{"formula": "Al0.45Hf0.28B0.27O0.656N0.656 glass", "xc": "ML-r²SCAN+rVV10", "remark": "a learned potential made the glass", "density [g/cm³]": 5.33}
{"formula": "Co87Ta5Hf4Ge4 glass", "xc": "ML-r²SCAN", "remark": "a learned potential made the glass", "density [g/cm³]": 9.98}